formula	space group	system	functional	workfunction [eV]
(110)-oriented KBaOsSbO$_{6}$ surface	F-43m	-	ML-r2SCAN	4.76
Hf5TeSnBi2	Cmcm	(100) surface	ML-r2SCAN	4.01
(001)-oriented LiYPd$_{6}$O surface	P4/nmm	-	ML-r2SCAN	5.09
Ta2W	Fd-3m	(331) surface	ML-r2SCAN	4.09
(11-20)-oriented Ca$_{7}$Bi$_{3}$Pt$_{4}$O$_{20}$ surface	R3m	-	ML-r2SCAN	4.15
(203)-oriented EuNbAs$_{2}$ surface	C2/m	-	ML-r2SCAN	3.75
Co2TaO6	P42/mnm	(100) surface	ML-r2SCAN	7.01
(110)-oriented Ta$_{2}$AlZn$_{3}$Ir$_{2}$Os$_{2}$ surface	P4mm	-	ML-RPBE	4.60